Predictions of a model fitted to DFT for materials that may not exist (not first-principles results)

When orthorhombic yttrium hafnium iron telluride Y₃Hf₃FeTe₂ (Amm2, #38) is calculated with ML-DFT (r2SCAN), the estimated band gap with spin-orbit coupling is 0.00 eV.

When Rb8Zr3TiAg8Te16 (C2) is calculated with ML-hybrid DFT (HSE06), the estimated band gap with spin-orbit coupling is 1.51 eV.